Ca3Nb2O8(01-15) surface (R-3m, #166) | ML-r2SCAN | adsorption energy of H by r2SCAN: 0.84 eV
fcc Ga, Mn at infinite dilution | ML-r2SCAN | heat of solution from its element: -0.29 eV
LaNi2Sb2(100) surface (P4/nmm, #129) | ML-RPBE | adsorption energy of S by RPBE: -1.96 eV
Ca2Mn2Si2C(112) surface (I4/mmm, #139) | ML-r2SCAN | surface energy: 1.25 J/m²
W2CoRu5 (Amm2) | ML-r2SCAN | bulk modulus: 310 GPa
Sr2V2IrO9 (Cmmm, #65) | ML-r2SCAN | hole mass: 3.5 m_e
Ac3Ga5O12 (Ia-3d, #230), Mg on the Ga site | an ML model of the study of a defect (r2SCAN, against HSE06's band edges) (remark: further charges may be stable) | defect's formation energy in mid-gap, under the growth that favours it: 0.15 eV
Ca2V2O7 (P21/c), interstitial V | ML-r2SCAN with HSE06 band edges (remark: further charges may be stable) | transition level above valence band (0/-1): 4.03 eV
Mg31CrO32 (P4/mmm, #123) | ML-HSE06 | predicted band gap: 2.77 eV
Ta0.62Mg0.29B0.09O1.98 glass | ML-r2SCAN+rVV10 (remark: a learned potential made the glass) | Young's modulus: 98 GPa
Ag8Al7IrTe16 (I-4, #82) | ML-HSEsol | predicted band gap: 0.73 eV
Sn-terminated calcium stannate (010)–nickel monoaluminide (110) interface | ML-r2SCAN+rVV10 (remark: this method failed a lab check) | work of separation: 2.02 J/m²
InNbMoO7 (Pca21) | ML-r2SCAN+rVV10 | hole mass: 4.5 m_e
two-layer MnCoTe4 slab | ML-r2SCAN+rVV10 (remark: this method failed a lab check) | work of separation: 0.512 J/m²
Hf0.64Sc0.36O1.82 glass | ML-r2SCAN+rVV10 (remark: a learned potential made the glass) | Young's modulus: 146 GPa
Pd7Au5(001) surface (C2/m, #12) | ML-RPBE | adsorption energy of N by RPBE: 1.18 eV